A fitted model's guesses for real and hypothetical materials.

ML-HSE06 hybrid DFT run on melt-quenched amorphous silicon strontium magnesium oxide (Si0.51Sr0.42Mg0.07O1.51) (remark: a learned potential made the glass) finished: predicted gap with tail states = 5.3 eV
ML-HSE06 hybrid DFT run on melt-quenched amorphous As-Ge-Te (41 at.% Ge and 12 at.% Te, balance As) (remark: a learned potential made the glass) finished: predicted gap without tail states = 1.4 eV